Predictions of a model fitted to DFT (not first-principles results)

Calculations on Sr2LaSb4PPdPt4 [P2/m] with ML-r2SCAN yield an imaginary part of the interband dielectric function at 0.5 eV of 50. Calculations on SrNi5Sn2 [Immm] with ML-r2SCAN yield a degree of spin polarisation at the Fermi energy of -15 %.